ordered Mg0.25Zn0.75Se in P-43m, #215, Cr_{Mg} defect by ML-r2SCAN with HSE06 band edges (remark: further charges may be stable) → ε(1+/0) − Ev 0.9 eV
La2 O5 Sn1 in P-1, #2, O_{i} defect by ML-hybrid DFT (HSE06) (remark: further charges may be stable) → ε(1+/0) − Ev 0.9 eV
SrTeO4 in I41/a, Sr vacancy by ML-hybrid DFT (HSE06) (remark: further charges may be stable) → ε(1+/0) − Ev 1.2 eV
O6 Sc1 Y3 in Cmc2_1, #36, Ag_{O} defect by ML-r2SCAN with HSE06 band edges (remark: further charges may be stable) → ε(1+/0) − Ev 3.6 eV
AuGa3As2Se2 in P-4m2, Se on As's site by ML-hybrid DFT (HSE06) (remark: further charges may be stable) → ε(1+/0) − Ev 0.7 eV
MgZnSe2 in Cm, Al on Mg's site by ML-r2SCAN+rVV10 with HSE06 band edges (remark: further charges may be stable) → ε(1+/0) − Ev 2.9 eV
Y2Te3 in C2/m, Br on Te's site by ML-r2SCAN+rVV10 with HSE06 band edges (remark: further charges may be stable) → ε(1+/0) − Ev 1.1 eV
Li3B2RuSO6 in P4mm, Li on Ru's site by ML-r2SCAN with HSE06 band edges (remark: further charges may be stable) → ε(1+/0) − Ev 0.6 eV
Bi1 Cu2 La1 O2 Se2 in P4mm, #99, F_{O} defect by ML-hybrid DFT (HSE06) (remark: further charges may be stable) → ε(1+/0) − Ev 1.0 eV
Ge2OCl2 in Cmc21, Fe on Ge's site by ML-r2SCAN with HSE06 band edges (remark: further charges may be stable) → ε(1+/0) − Ev 0.6 eV
As4 Cd3 Cu3 In3 Se14 Zn8 in I222, #23, Cd_{In} defect by ML-hybrid DFT (HSE06) (remark: further charges may be stable) → ε(1+/0) − Ev 0.0 eV
As2 Se3 in P2_1/c, #14, Mo_{As} defect by ML-r2SCAN+rVV10 with HSE06 band edges (remark: further charges may be stable) → ε(1+/0) − Ev 0.7 eV